Surrogate-model predictions

{"formula": "P6_3/mmc Nb2AlC(0001) on Pm-3m ScPt3(100)", "xc": "ML-predicted r2SCAN+rVV10", "work of separation [J/m²]": 5.7}
{"formula": "Ima2 Ba2In2O5(100) on Fmmm Cs2P3(111)", "xc": "ML-predicted r2SCAN+rVV10", "work of separation [J/m²]": 1}